ML estimates for possibly hypothetical materials:

Q: What does ML-r2SCAN+SOC give for Si2O3S in Cmcm?
A: The band gap Eg including spin-orbit coupling (r2SCAN) is 5.00 eV.

Task: estimate the ML-r2SCAN+rVV10 result for HgGe6Sb8 in R-3.
Answer: magnetic moment per atom 0.000 μ_B/atom

Q: What does ML-r2SCAN give for Ca2Ru2Si in Immm?
A: The ε2^inter(0.5 eV) is 20.8.

Q: What does ML-r2SCAN+U give for Ga2MnNb6Cl18 in R-3?
A: The E(VB) − E(VB−1) in the spin channel of the valence-band maximum is 0.250 eV.

Q: What does ML-r2SCAN give for AgBS2 in I-42d?
A: The wavenumber of the highest-lying longitudinal polar phonon is 682 cm-1.

Q: What does ML-r2SCAN give for Mg2Pd4NiSb in R-3m?
A: The reflectivity (650 nm) is 57.6 %.

Task: estimate the ML-r2SCAN result for Mn3Fe8Ru4 in P3m1.
Answer: B 167 GPa

Task: estimate the ML-r2SCAN result for YPt4 in Imma.
Answer: ε2^inter(1.5 eV) 30.8